crystal; space group; system; method; remark; result
SiAs2; Pbam; C on As's site, in the growth that favours it most; ML-r2SCAN+rVV10 with HSE06 band edges; further charges may be stable; formation energy with Fermi level in mid gap 1.93 eV
Ba2CaAl2P4; C2/m; carbon atom occupying a phosphorus lattice site, at the chemical potential limit most favorable to the defect; ML-r2SCAN+rVV10 with HSE06 band edges; further charges may be stable; formation energy with Fermi level in mid gap 1.92 eV
TiS3; P21/m; arsenic atom occupying a sulfur lattice site, at the chemical potential limit most favorable to the defect; ML-r2SCAN+rVV10 with HSE06 band edges; further charges may be stable; formation energy with Fermi level in mid gap 1.78 eV
Sb2S3; Pnma; nitrogen atom occupying an antimony lattice site, at the chemical potential limit most favorable to the defect; ML-r2SCAN+rVV10 with HSE06 band edges; further charges may be stable; formation energy with Fermi level in mid gap 2.28 eV
C17H17BrO5; P21; hydrogen self-interstitial, at the chemical potential limit most favorable to the defect; ML-r2SCAN with HSE06 band edges; further charges may be stable; formation energy with Fermi level in mid gap 1.39 eV
SnB4O7; Pmn21; antimony atom occupying a tin lattice site, at the chemical potential limit most favorable to the defect; ML-r2SCAN with HSE06 band edges; further charges may be stable; formation energy with Fermi level in mid gap 1.45 eV
Li2SnSe3; Cc; Cl on Se's site, in the growth that favours it most; ML-r2SCAN with HSE06 band edges; further charges may be stable; formation energy with Fermi level in mid gap 0.85 eV
Rb4ZrPb2O8; P21/c; oxygen self-interstitial; an ML model of the study of a defect (r2SCAN, against HSE06's band edges); further charges may be stable; defect's formation energy in mid-gap, under the growth that favours it 1.67 eV